ML-r²SCAN gives Cu2MnFeO4 (space group P-1) an average linear thermal expansion coefficient at 300 K of 7 ppm/°C.
ML-r2SCAN, quasi-harmonic to first order predicts that ScAg3 (space group Pm-3m) has a direction-averaged linear expansion coefficient α_L(300 K) computed with the r2SCAN functional of 17 ppm/°C.
ML-r²SCAN predicts that Au2In7Mg5Pd6 (space group Cmmm) has an average linear thermal expansion coefficient at 300 K of 17 ppm/°C.
ML-r2SCAN+U gives Be9Cr2O18V (space group Ima2) an average linear thermal expansion coefficient at 300 K of 4 ppm/°C.
ML-r2SCAN, quasi-harmonic to first order predicts that LiNb5Sn3 (space group P63/mcm) has a direction-averaged linear expansion coefficient α_L(300 K) computed with the r2SCAN functional of 8 ppm/°C.
ML-r²SCAN predicts that zinc metatitanate (space group R3c) has an average linear thermal expansion coefficient at 300 K of 8 ppm/°C.
ML-r2SCAN+rVV10, quasi-harmonic to first order predicts that As4HfNbY2 (space group P1) has a direction-averaged linear expansion coefficient α_L(300 K) computed with the r2SCAN functional of 9 ppm/°C.
ML-r²SCAN predicts that Mg8TeSe7 (space group F-43m) has an average linear thermal expansion coefficient at 300 K of 6 ppm/°C.